Task: estimate the ML-r²SCAN result for Ni3Fe3Ba in No. 176.
Answer: enthalpy of formation 0.11 eV/atom

Q: What does ML-HSE06 + spin-orbit coupling give for the Si0.75Ge0.25–Si0.875Ge0.125 heterointerface, pseudomorphic on Si0.40625Ge0.59375(001) (remark: this method failed a lab check)?
A: The barrier height for electrons going from Si0.75Ge0.25 to Si0.875Ge0.125 is -0.11 eV.

Task: estimate the ML-r²SCAN result for Sn3AgSr3 in No. 12.
Answer: Drude plasma energy ħΩ_p 2.24 eV

Task: estimate the ML-r²SCAN result for Ba and Zr on each other's sites in BaZrN2 in I-42d (charge: 0).
Answer: antisite pair formation energy (nearby sites) 3.54 eV